| crystal | space group | method | ħω_p (max) [eV] |
|---|---|---|---|
| TaCoNi4 | No. 8 | ML-r²SCAN | 3.16 |
| In2ScRu2 | Immm | ML-r²SCAN | 4.63 |
| La2Ru3In9 | No. 63 | ML-r²SCAN | 2.67 |
| Ca3La5Mg2Al2Ge8 | No. 119 | ML-r²SCAN | 2.20 |